ML-r2SCAN+rVV10 gives the Ta3TlSe8 homobilayer (remark: this method failed a lab check) a W_sep of 0.317 J m-2. ML-r2SCAN, quasi-harmonic to first order gives iron aluminum silicide (Fe3Al2Si) (space group P-3m1) a r²SCAN orientation-averaged coefficient of linear thermal expansion at 300 K of 11.2 10⁻⁶/K. ML-DFT (r2SCAN) predicts that the OsZr–a-ZrO2 interface, with 4.5 interfacial O atoms per nm² (remark: a learned potential made the glass; this method failed a lab check) has an effective metal work function of 3.72 eV. ML-DFT (r2SCAN) gives hafnium niobium arsenide (Hf6Nb3As) (space group Cmc21) a bulk modulus B of 130 GPa.